Estimates from a network trained on simulations for real and hypothetical materials (not calculations)

1. MgPbRb2 in Cmcm, #63, T = 300 K: ML-r2SCAN meta-GGA 50% thermal conductivity accumulation frequency 23.2 1/cm
2. tetrafluoroammonium tetrafluoroborate in Pbcm, #57: ML-HSE06 hybrid DFT predicted Eg (with SOC) 7.10 eV
3. AcCo4Si in P-6m2, #187: ML-r2SCAN meta-GGA transport spin polarization 47 %
4. Dy6Ni2Si in Immm: ML-r2SCAN meta-GGA (remark: 4f moments left out) net spin moment 0.001 Bohr magnetons per atom